Estimates for ideal, clean interfaces

ML-predicted r²SCAN+rVV10 run on Pm-3m FeRh(110) on I4/mcm Ta5Si3(110) finished: interfacial work of separation = 4.15 J/m2
ML-predicted r²SCAN+rVV10 run on film of chalcopyrite CaGeN₂ (001) on TiO₂ (112) (I4₁/amd) finished: interfacial work of separation = 2.51 J/m2